# Machine-learning estimates for materials that may not exist

- ordered RbSn0.5Ge0.5S2 in Pca21: ML-HSE06 estimated VBM–CBM gap 3.0 eV
- YCrAsO6 in P-31c: ML-DD-r²SCANH with spin-orbit coupling estimated VBM–CBM gap 2.6 eV
- YSiO in R-3m: ML-HSE06 estimated VBM–CBM gap 1.1 eV
- Ca3P2 in Ia-3: an ML model of an optimally tuned hybrid estimated VBM–CBM gap 2.8 eV
- Na2Hf3(O2)4 in C2/m: ML-HSE06 estimated VBM–CBM gap 4.0 eV
- CeZr7Se14S10 in P-1: ML-HSE06 estimated VBM–CBM gap 0.9 eV
- CuAl21S32 in P-4m2: ML-HSE06 estimated VBM–CBM gap 2.4 eV
- KNaCe2Se4 in P2/m: ML-HSE06 estimated VBM–CBM gap 2.9 eV